Surrogate-model predictions

| formula | space group | case | theory | remark | result |
|---|---|---|---|---|---|
| 4H-SiC | - | sulfur–arsenic defect pair (S_C–As_C) | ML-estimated hybrid DFT (HSE06) | shallow levels aren't counted | (2+/+) double donor level below the conduction band 0.82 eV |
| cubic CaF2 | Fm-3m | vacancy–oxygen defect pair (V_F–O_F) | ML-predicted hybrid DFT (HSE06) | shallow levels aren't counted | (2+/+) double donor level above the valence band 1.67 eV |
| α-quartz GeO2 | P3121 | diffusion of interstitial tungsten, q=+1 | ML-DFT (r2SCAN) | - | migration barrier 1.23 eV |
| zinc-blende BAs | F-43m | germanium–vacancy pair moving on the boron sublattice, q=0 | ML-hybrid DFT (HSE06) | - | migration barrier 3.78 eV |
| GaN | - | antimony–chlorine defect pair (Sb_Ga–Cl_N) | surrogate hybrid DFT (HSE06) | shallow levels aren't counted | (+/0) donor level above the valence band 3.18 eV |
| monoclinic InGaZnO4 | P2/m | iron–aluminum defect pair (Fe_Zn–Al_Zn), ordered alloy phase | ML-hybrid DFT (HSE06) | - | pairing energy (neutral pair from neutral constituents, > 0 is attractive) 0.08 eV |
| α-quartz SiO2 | P3221 | I on O's site next to interstitial O | ML-hybrid DFT (HSE06) | - | pairing energy (neutral pair from neutral constituents, > 0 is attractive) 4.79 eV |
| β-Ga2O3 | - | sodium–lutetium defect pair (Na_i–Lu_Ga) | estimated hybrid DFT (HSE06) | - | pairing energy (Fermi level at the conduction band minimum, > 0 is attractive) 0.07 eV |